According to ML-r2SCAN+rVV10, TaC(100) on a NiB(010) substrate (remark: this method failed a lab check) has an ideal work of separation of 2.26 J/m2.
According to ML-r2SCAN+rVV10, R-3c TeO3(0001) on P-4m2 CdZnTe2(100) [zincblende (110)] (remark: this method failed a lab check) has an ideal work of separation of 1.76 J/m2.
At the ML-r2SCAN+rVV10 level, ZrOS(110) on a GeSe(100) substrate (remark: this method failed a lab check) shows an ideal work of separation of 0.50 J/m2.
At the ML-r2SCAN+rVV10 level, Au(111) on an InP(111)B substrate, fit 2 (remark: this method failed a lab check) shows an ideal work of separation of 1.60 J/m2.
At the ML-r2SCAN+rVV10 level, CrB(021) on a ScPO4(110) substrate (remark: this method failed a lab check) shows an ideal work of separation of 1.33 J/m2.
According to ML-r2SCAN+rVV10, LiI(100) on a Cu3Sn(021) substrate (remark: this method failed a lab check) has an ideal work of separation of 0.45 J/m2.
According to ML-r2SCAN+rVV10, fcc Co(100) on an InSb(110) substrate (remark: this method failed a lab check) has an ideal work of separation of 1.99 J/m2.
At the ML-r2SCAN+rVV10 level, I4/mmm Sr4As2O(001) on Fm-3m KI(100) (remark: this method failed a lab check) shows an ideal work of separation of 0.44 J/m2.
According to ML-r2SCAN+rVV10, Cmcm ZrSi2(010) on Cmce Ta3I7(001) (remark: this method failed a lab check) has an ideal work of separation of 0.82 J/m2.
According to ML-r2SCAN+rVV10, Ca3PN(110) on a Ba4Ta2O9(10-10) substrate (remark: this method failed a lab check) has an ideal work of separation of 1.18 J/m2.
According to ML-r2SCAN+rVV10, Li(100) on a CuAl2(110) substrate (remark: this method failed a lab check) has an ideal work of separation of 1.81 J/m2.
According to ML-r2SCAN+rVV10, TlAlF4(001) on a ZnF2(110) substrate (remark: this method failed a lab check) has an ideal work of separation of 0.24 J/m2.
According to ML-r2SCAN+rVV10, Im-3m Na(110) on Pnma InSbS3(001) (remark: this method failed a lab check) has an ideal work of separation of 0.93 J/m2.
At the ML-r2SCAN+rVV10 level, P-3m1 TiSe2(0001) on Pnma PrScO3(100) (remark: this method failed a lab check) shows an ideal work of separation of 0.39 J/m2.
According to ML-r2SCAN+rVV10, VN(100) on a RbAlF4(001) substrate (remark: this method failed a lab check) has an ideal work of separation of 0.21 J/m2.
At the ML-r2SCAN+rVV10 level, Ti5Si4(001) on a Dy2O3(110) substrate (remark: this method failed a lab check) shows an ideal work of separation of 2.05 J/m2.